Estimates for ideal, clean interfaces

Compound; Theory; Work of separation (WoS) [J/m^2]
orthorhombic Cu3Sn(100) with a cubic LaRu2(111) overlayer; estimated r²SCAN+rVV10; 2.34
SiO2(101) (I-42d) with a rhombohedral ZnTiO3(0001) overlayer; estimated r²SCAN+rVV10; 1.73